Throughout this document, values are a machine-learned model's estimates of what the named functional would produce, not calculations or measurements. Some random noise has been added.

In the ML-r2SCAN meta-GGA description of substitutional Be at the interface that Si (110) forms with HfW$_{2}$ (relaxed from COD 1538989) (remark: an idealized interface), the minimum segregation energy (interface minus semiconductor interior, at the most favourable site) is about -2.2 eV.
Note on the Cu (111)-on-Sr-terminated orthorhombic perovskite-type SrZrO$_{3}$ (101) interface carrying B at a dose of 3.0e14 cm^-2 (remark: not checked against measurements): relaxed interfacial work of separation with ML-r2SCAN meta-GGA is 2.0 J m⁻².
Based on ML-r2SCAN meta-GGA, the interface segregation energy (referenced to the dopant inside the semiconductor, negative if the best interface site attracts it) for substitutional Mg sitting between the PdSn$_{4}$ film and the Si (110) surface (remark: an idealized interface) is estimated at about -2.43 eV.
Evaluating the interstitial-to-cluster binding energy for the vacancy-centred As4V cluster in diamond cubic elemental silicon after capturing one Ru atom in an interstitial position (remark: all defects neutral) with ML-HSE06 hybrid DFT gives 1.0 eV.
Within ML-r2SCAN meta-GGA, the interfacial dopant segregation energy for an extra Hf atom between lattice sites at the junction of Ti$_{2}$Pd$_{3}$ (relaxed from COD 1522188) and Si (100) (remark: an idealized interface) comes to about -3.16 eV.
Note that the ML-r2SCAN meta-GGA interfacial dopant segregation energy for the Mo interstitial at the Ge (110) face beneath a layer of Cu (remark: an idealized interface) is -2.0 eV.
Note on a film of Nb (110) on TiAl-terminated antiperovskite-type Ti$_{3}$AlC (111) with B at a coverage of 0.62 ML at the interface (remark: this method has passed no lab check, and failed one on pairs that react): relaxed separation work with ML-r²SCAN+rVV10 is 5.1 J m⁻².
If you need the pair binding energy (positive means attraction) for neutral defects for the complex formed by C at the Al position and Cr at an interstitial site in alpha-Al2O3, ML-HSE06 hybrid DFT gives 4.21 eV.
Question: For the MgAl2V complex in diamond cubic silicon (Fd-3m), what is the total binding energy (fully separated minus clustered, neutral charge states throughout) in ML-HSE06 hybrid DFT? Answer: 4.3 eV.
Property: relaxed work of separation; system: the TiN (001)-on-C-terminated ζ-Fe2N-type W$_{2}$C (110) interface carrying F at 11.3 atoms per nm² (remark: not checked against measurements); ML-r2SCAN meta-GGA value: about 1.32 J m⁻².
The ML-r2SCAN meta-GGA functional places the interfacial work of separation (both surfaces relaxed, impurity retained by the one that binds it more strongly) for Cu (111) on ZrO2-terminated cubic perovskite-type BaZrO$_{3}$ (001) with an amount of F equivalent to 0.25 ML trapped beneath the film (remark: not checked against measurements) at 0.4 J m⁻².
For reference, the ML-HSE06 hybrid DFT Eb (neutral defects, positive if bound) for the complex formed by a Zn atom occupying a Ti lattice site and a Pt interstitial (Zn_Ti–Pt_i) in rutile titanium dioxide (P42/mnm) is 4.3 eV.
System: a vacancy of Ce next to Ga on Ce's site in ceria (CeO2) (Fm-3m); functional: ML-HSE06 hybrid DFT; binding energy (positive if they attract) (between neutral defects): -0.59 eV.
